Crystal	Theory	Remark	Schottky barrier Φ_n [eV]
PdBi2–monolayer PtTe2 interface	ML-r2SCAN+rVV10 with HSE06 band edges	this method failed a lab check	0.54